According to ML-DFT (r2SCAN), tetragonal As5AtBa8 (I-4, #82) has an electronic permittivity by r2SCAN of 7.99.

At the ML-DFT (r2SCAN) level, orthorhombic S3SeSnSr2 (Ama2, #40) shows an electronic permittivity by r2SCAN of 4.90.

At the ML-hybrid DFT (HSE06) level, triclinic BiSeO4·5H2O (P-1, #2) shows an electronic permittivity of 2.80.

At the ML-DFT (r2SCAN) level, rhombohedral Cu3O2Pd (R-3m, #166) shows an electronic permittivity of 8.8.

At the ML-DFT (r2SCAN) level, tetragonal ordered Si0.9375Sn0.0625Se1.5S0.5 (I-4, #82) shows an electronic permittivity by r2SCAN of 4.48.

According to ML-hybrid DFT (HSE06), rhombohedral Ni3O24P6Sn2Ti (R3, #146) has an electronic permittivity of 3.09.

According to ML-DFT (r2SCAN), cubic Ba2H6Os (Fm-3m, #225) has an electronic permittivity of 4.27.

At the ML-DFT (r2SCAN) level, Mg5HfO4(BO3)2 (P2/m) shows an electronic permittivity by r2SCAN of 3.04.